bromotrifluoromethane (space group P2_1/c); ML-r2SCAN; high-frequency relative permittivity 2.17
K2Ge2O3 (space group I2_13); ML-HSE06; predicted energy band gap 2.22 eV
Ti3Nb4MoC8 (space group P-4m2), (112) surface; ML-r2SCAN; work function 3.81 eV
IrAsS (space group R3m); ML-r2SCAN; ε_elec from r2SCAN 14.4